About these data: all values are estimated by a machine-learned model of the named method and are neither calculated nor measured. Some random noise has been added.

The interstitial trapping energy (energy before capture minus energy after, neutral charge states throughout) that ML-estimated HSE06 assigns to interstitial Nb added to a complex of one vacancy and three Al on adjoining lattice sites in Si (Fd-3m) is about 2.1 eV.
Note on the 1NN complex of the In_Si substitutional defect with the Sn_Ge substitutional defect in SiGe (F-43m): binding energy (neutral pair relative to its separate neutral parts, positive if bound) with ML-estimated HSE06 is 0.2 eV.
With the ML-estimated r2SCAN+rVV10 functional, the work of adhesion (energy per area to part the interface into relaxed surfaces, leaving the impurity where the energy is lower) for an interface holding a sheet density of 9.0e14 S atoms per cm² between Pt(111) and fluorite-type CaF2(111) (remark: this method failed a lab check: a work of adhesion's change between two substrates) works out to about 0.3 J/m2.
The defect-defect binding energy for the nearest-neighbour pair of an interstitial Fe atom and a single Sn atom replacing Ge in SiGe (remark: all defects neutral), according to ML-estimated HSE06, is 0.3 eV.
With ML-estimated r2SCAN+rVV10, the work of adhesion (energy per area to part the interface into relaxed surfaces, leaving the impurity where the energy is lower) for CrB-type VB(111) coated with In(101), with 9.2e14 Si atoms per square centimetre at the boundary (remark: this method has passed no lab check, and failed one on pairs that react) is 1.2 J/m².
[ML-estimated r2SCAN+rVV10] The relaxed work of separation (cost per unit area of detaching the film, with the impurity on the more favourable face) for rutile-type SnO2(110) covered first with 8.2 O atoms per square nanometre and then with Ti(0001) (remark: this method failed a lab check: a work of adhesion's change between two substrates) is 4.8 J/m².
Method: ML-estimated HSE06; property: defect-defect binding energy; structure: a single Cl interstitial adjacent to the Bi_O substitutional defect in SnO2 (remark: all defects neutral); value: 3.1 eV.
This section concerns a single W interstitial taken up by the O vacancy in HfO2 (P21/c), whose defect-pair binding energy (all species neutral, positive for attraction) in ML-estimated HSE06 is 1.73 eV.
In ML-estimated r2SCAN+rVV10, the relaxed separation work (lower of the values for leaving the impurity on the film or on the substrate) associated with Al(111) deposited over H at 7.4 atoms per nm² on MoSi2(101) (molybdenum disilicide structure) (remark: this method has passed no lab check, and failed one on pairs that react) is about 1.5 J/m2.
In this work, the binding energy for an extra Sc atom between lattice sites and one Mn atom in place of a host B atom on neighbouring sites in bulk hexagonal BN (remark: all defects neutral) at the ML-estimated HSE06 level is about 3.1 eV.
The ML-estimated r2SCAN interface segregation energy for one S atom in place of a host Si atom placed at the Er5Si3-on-SiGe(001) interface (remark: an idealized interface) is -5.0 eV.
Property: relaxed work of separation (impurity left on the energetically preferred surface); system: Ru(0001) on CrB-type TaB(111) with S at 11.5 atoms per nm² where the two meet (remark: not checked against measurements); ML-estimated r2SCAN value: 1.6 J/m².
The ML-estimated HSE06 result for the trap binding energy (last interstitial only, all species neutral, positive if trapped) of interstitial Zn trapped by a monovacancy with three As substituted in its first shell in silicon is about 4.8 eV.
Modelling the Ir(111)/RuO2(110) (rutile structure) stack with N impurities at 1.4e15 cm⁻² between the layers (remark: this method has passed no lab check, and failed one on pairs that react) with ML-estimated r2SCAN+rVV10, one finds that the film-substrate work of separation (including relaxation, with the impurity remaining on the surface where it is more stable) is 0.4 J/m2.
Evaluating the interface segregation energy for an interface between V3Si and Ge(110) containing a single In atom replacing Ge (remark: an idealized interface) with ML-estimated r2SCAN gives -0.76 eV.
Modelling the Pd(111)-on-Ti-ended TiB2(0001) (aluminium diboride structure) interface carrying 12.6 atoms of C per square nanometre (remark: this method has passed no lab check, and failed one on pairs that react) with ML-estimated r2SCAN+rVV10, one finds that the relaxed film-substrate work of separation is 3.0 J/m².
